compound; symmetry; method; result
GaRh2Pd2; P-3m1; ML-r2SCAN meta-GGA; Debye characteristic temperature 329 K
Hf3Pt4Si4; Immm; ML-r2SCAN meta-GGA; transverse speed of sound 2.66 km/s
CaCo2Cu; R3m; ML-r2SCAN meta-GGA; largest magnetic moment from the spin density integrated over an atomic sphere 1.81 Bohr magnetons
BiRe2O9; Cmc2_1; ML-r²SCAN+U+rVV10 and HSE06; longitudinal piezoelectric g constant maximised over direction 125 mV m/N